Read every value below as a machine-learned estimate of what the stated method would give, not as a calculation or measurement. Some random noise has been added.

For the YC2/Ge(111) heterointerface hosting substitutional Te (remark: an idealized interface), the ML-r2SCAN interface segregation energy (referenced to the dopant inside the semiconductor, negative if the best interface site attracts it) is about -3.6 eV.
For the Ga(010)/SiC(11-20) (4H structure) interface after the addition of 11.2 N atoms per square nanometre (remark: this method failed its lab check), ML-r2SCAN+rVV10 gives the relaxed separation energy per unit area as about 2.58 J/m2.
This section concerns an overlayer of In(101) on HfO2(101) (tetragonal zirconia structure) with 9.8e14 atoms/cm² of O at the buried interface (remark: not checked against measurements), whose work of separation (relaxed, with the impurity staying on whichever surface gives the lower energy) in ML-r2SCAN is 1.1 J/m².
For a single N interstitial attached to a vacant site bordered by one As in substitutional positions in silicon, the sequential binding energy (energy with which the preformed neutral cluster holds one further neutral interstitial) expected from ML-HSE06 is 4.11 eV.
